1. RbNa3(NO3)4 (R32): ML-r2SCAN meta-GGA ab-plane effective electron mass 2.30 m_0